Learned estimates of DFT results (not calculations):

| Crystal | Space group | Functional | ε2^inter(3 eV) |
|---|---|---|---|
| Ir8Zn3Ta3Ca7 | C2/c | ML-DFT-r2SCAN | 13.1 |